# Machine-learning estimates for materials that may not exist

| formula | symmetry | case | functional | result |
|---|---|---|---|---|
| NiMgAs₄O₁₂ | C2/c, No. 15 | calculated at 300 K | ML-r2SCAN | median speed (heat carriers) 3.14 km/s |
| ThH₂CP₂O₆ | P2₁, No. 4 | - | ML-r²SCAN with spin–orbit coupling | valence spin splitting coefficient α 0.0836 eV Å |
| La₃Ge₆N₁₁ | P4bm, No. 100 | - | ML-r2SCAN | widest phonon gap 122 cm-1 |
| Ni₂Co₃Zn₃ | Pmmm, No. 47 | - | ML-r2SCAN | magnetisation 0.676 T |